Machine-learning estimates for possibly hypothetical materials

Crystal; Space group; Theory; G-modulus [GPa]
Mn₉ThLi₆O₂₂; P1̄; ML-r²SCAN+U; 66
TiB₃Te₃P₁₅S₂; P2₁; ML-r²SCAN+rVV10; 22.2
CoFe2S3; Imm2; ML-DFT (r2SCAN); 26.4
Th₂Gd₂O₇; Cc; ML-DFT (r2SCAN); 69
WAlBa₃N₅; P2₁/c; ML-r²SCAN+rVV10; 31.9
BaCoSi₄Sn₃O₁₄; C2/m; ML-r²SCAN+U; 39.4
SrRuO5; P6422; ML-DFT (r2SCAN); 16.7
Pt₄Fe₅Ge; P4/m; ML-DFT (r2SCAN); 71
ZnMg₁₄Sb; P6̄m2; ML-DFT (r2SCAN); 19.2
Fe₁₂Ga₁₅Cr₄Mg₅; P2/m; ML-DFT (r2SCAN); 58
Zr₈Fe₂Ge; C2/m; ML-DFT (r2SCAN); 37.9
NaCa2AgAs2; P4/nmm; ML-DFT (r2SCAN); 30.6
Pt₉TaTi₆; P4/nmm; ML-DFT (r2SCAN); 87
GaCsS₃; P2₁/c; ML-r²SCAN+rVV10; 7.5
Si₄C₄HF; P3m1; ML-DFT (r2SCAN); 63
Hg7Zn8CaSe8S8; R3m; ML-r²SCAN+rVV10; 18.8
NaLaMo2O8; I-4; ML-r²SCAN+rVV10; 34.0
SrGa4Ni3Ge3; P-6m2; ML-DFT (r2SCAN); 47.4
Zn₄AgY; P6/mmm; ML-DFT (r2SCAN); 42.1
Sr₇Ni₆O₂₀; Amm2; ML-DFT (r2SCAN); 47.5
ordered BeTe₀.₇₅S₀.₂₅; Pm3̄m; ML-DFT (r2SCAN); 45.5
V6CrPt; Amm2; ML-DFT (r2SCAN); 78
MgK₂Br₂Cl₂; I4/mmm; ML-r²SCAN+rVV10; 12.1
Ti2V4Zn3Co4Mo3; I4mm; ML-DFT (r2SCAN); 78